{"compound": "Sr₂Ru₃O₁₀(110) on Ni₃C(10-14)", "method": "ML-r2SCAN+rVV10", "remark": "this method failed a lab check", "interfacial work of separation [J/m^2]": 3.1}